A fitted model's guesses for materials that may not exist (not calculations):

Crystal  Space group  System  Method  Remark  Result
Cu₃Au(111) bonded to NaTaO₃(001) (orthorhombic perovskite structure)  -  -  ML-r2SCAN+rVV10 with HSE06 band edges  -  barrier height Φ_Bn 0.30 eV
VAu5BeSb3  P4/m  (132) surface  ML-r2SCAN+rVV10  -  work function Φ 4.69 eV
rhombohedral Ba₃NbOP₃  R3c, rhombohedral  -  ML-r2SCAN+rVV10  -  electron effective mass 1.18 m_0
monolayer α-In2Se3 (octahedral In down) on WSi2(110)  -  -  ML-r2SCAN+rVV10 with HSE06 band edges  this method failed a lab check  barrier height Φ_Bn -0.48 eV
MgBr₂(0001)/CaWO₄(101) junction  -  -  ML-r2SCAN+rVV10  this method failed a lab check  ideal work of separation 0.25 J/m^2
monoclinic CdCu₂Se₂SiTe₂  C2, monoclinic  Tb dopant on a Cd site (TbCd), optimal growth conditions for forming the defect  ML-r2SCAN+rVV10 with HSE06 band edges  further charges may be stable  midgap formation energy 1.71 eV
InGaSn2S5  Cmc21  (100) surface  ML-DFT (r2SCAN)  -  ionisation energy 5.64 eV
tetragonal CaFeIn₅(001) slab  P4/mmm, tetragonal  -  ML-DFT (r2SCAN)  -  work function Φ 3.62 eV